Approximate values from a learned model for possibly hypothetical materials.

[ML-DFT (r2SCAN)] Cd2PdPuO6 (cadmium palladium plutonium oxide) in C2/m, neutral Pd vacancy, Pd-rich regime: E_form = 3.31 eV
[ML-hybrid DFT (HSE06)] TiSbO2(CO3) in Cmcm: estimated band-gap energy = 2.67 eV
[ML-r²SCAN with HSE06 band edges] YNi3 on ZnO(0001) (remark: this method failed a lab check): barrier height ΦBn = -0.56 eV
[ML-DFT (r2SCAN)] interface between HfRh3 and O-terminated diamond(110): interfacial energy per unit area (γ_int) = -0.64 J m-2
[ML-DFT (r2SCAN)] CuV2O6 (copper vanadium oxide) in Pbcn, neutral Cu vacancy, Cu-rich regime: E_form = 3.54 eV
[ML-hybrid DFT (HSE06)] RhP2 in P21/c, O on P's site (remark: further charges may be stable): ε(+/0) − Ev = 0.46 eV
[ML-r²SCAN+rVV10 with HSE06 band edges] tetragonal MoO2(101)/ZnSb2O6(100) Schottky contact (remark: this method failed a lab check): barrier height ΦBn = -0.39 eV
[an ML model of the study of a defect (r²SCAN+rVV10, against HSE06's band edges)] ordered Hg0.25Zn0.75Se in Pmn21, La substituting for Hg (remark: further charges may be stable): ΔEf of the defect at midgap under optimal growth conditions for its formation = 1.51 eV
[ML-r²SCAN+rVV10] monolayer WSSe (S side down) supported on Cu3Au(111): unrelaxed work of adhesion = 0.72 J m-2
[ML-DFT (r2SCAN)] AgGaO2 (silver gallium oxide) in P63/mmc, (10-11)-oriented surface, from the bulk band edges: ionisation energy = 5.04 eV
[ML-r²SCAN+rVV10 with HSE06 band edges] monolayer h-BN supported on Ru(11-20) (remark: this method failed a lab check): barrier height ΦBn = 2.25 eV
[ML-DFT (r2SCAN)] amorphous SiO2/HfO2 with a mixed-oxide dipole layer (75% La, 25% Al) (remark: a learned potential made the glass; this method failed a lab check; the HfO2 is largely crystalline): change in threshold voltage = -0.507 V
[ML-r²SCAN with HSE06 band edges] kesterite Ag2ZnSiSe4, H substituting for Se, optimal growth conditions for forming the defect (remark: further charges may be stable): formation energy ΔEf with the Fermi level at the center of the bandgap = 1.86 eV
[ML-r²SCAN+rVV10] Pd2O2I in P-1: estimated band-gap energy = 0.00 eV
[ML-DFT (r2SCAN)] Ho8GaCu8Pb7 intermetallic in Fmm2 (remark: 4f levels left out): estimated band-gap energy = 0.00 eV
[ML-DFT (r2SCAN)] Y2AuGeSi in Imm2: estimated band-gap energy = 0.00 eV
[ML-r²SCAN with HSE06 band edges] Mg2Ge (magnesium germanide) in Fm-3m, Ge vacancy, optimal growth conditions for forming the defect (remark: further charges may be stable): formation energy ΔEf with the Fermi level at the center of the bandgap = 1.84 eV
[ML-DFT (r2SCAN)] YNiGe (yttrium nickel germanide) in Pnma: formation enthalpy = -0.83 eV per atom
[ML-r²SCAN+rVV10] amorphous Al22.6Hf11.5Ti3O62.9 (remark: a learned potential made the glass): material density = 5.63 g/cm3
[ML-r²SCAN+rVV10] W23Tl3P3 (tungsten thallium phosphide) in P4mm: estimated band-gap energy = 0.00 eV
[ML-DFT (r2SCAN)] Sr2CaLa2 in P4/mbm: bare plasma frequency ωpl = 1.64 eV
[ML-HSE06 with spin–orbit coupling] In0.1875Al0.8125As0.0625P0.9375/In0.0625Al0.9375P heterostructure grown on GaAs(001) (remark: this method failed a lab check): ΔEc (In0.0625Al0.9375P relative to In0.1875Al0.8125As0.0625P0.9375) = -0.13 eV
[ML-DFT (r2SCAN)] Hf4C3 (hafnium carbide) in C2/m: electron-phonon resistivity at 300 K = 22.2 μΩ-cm
[ML-DFT (r2SCAN)] Nb32Hf4BiP3 (niobium hafnium bismuth phosphide) in P-3m1: estimated band-gap energy = 0.00 eV